ML-r2SCAN+rVV10 predicts that Ba2SrYSe4 (barium strontium yttrium selenide) in P2/m, #10 has a hyperbolic bandwidth of 0.000 eV.